Calculated results with some random noise added

* monoclinic HfO2 [P21/c], Lu_Hf-Sn_Hf complex: approximate HSE06 complex binding energy for total charge 0 0.22 eV
* 4H-SiC, vacant Si site directly beside F occupying one C site: approximate HSE06 (remark: v_Si can rearrange into a lower defect) fixed-charge binding energy (q = -2) 4.67 eV